Predictions of a model fitted to DFT for possibly hypothetical materials (not calculations)

At the ML-DFT (r2SCAN) level, the calcium–zinc anti-site defect pair in CaYMgZn (space group P4mm) (charge: 0) shows an E_f (close antisite pair) of 1.42 eV.
At the ML-r2SCAN+rVV10 with HSE06 band edges level, MgO(100) with a ZrTe2(0001) overlayer (remark: this method failed a lab check) shows a Schottky barrier height for electrons of 5.11 eV.
According to ML-hybrid DFT (HSE06), Ge-site Si in GeS2 (space group Fdd2) (remark: further charges may be stable) has a (−/0) thermodynamic transition level above the valence band edge of 3.21 eV.
According to ML-hybrid DFT (HSE06), a N antisite on the Ga site in Ga2AlN3 (space group Imm2) (remark: further charges may be stable) has a (−/0) thermodynamic transition level above the valence band edge of 2.45 eV.
According to ML-r2SCAN+rVV10 with HSE06 band edges, monolayer WSi2N4 on NbSe2 (remark: this method failed a lab check) has a Schottky barrier height for electrons of 2.36 eV.
At the ML-DFT (r2SCAN) level, Tl2CuCdGaTe4 (space group I4_1/a) shows a lattice contribution to the thermal conductivity at 300 K (directional average, single isotope per element, r2SCAN + BTE) of 0.292 W/m·K.
At the ML-DFT (r2SCAN) level, MgSc2Ga3 (space group C2/c) shows a rigidity modulus of 47.1 GPa.
According to an ML model of a learned potential, amorphous arsenic-antimony-selenium (26 at.% As, 10 at.% Sb and 64 at.% Se) has a mass density ρm of 4.49 g/cc.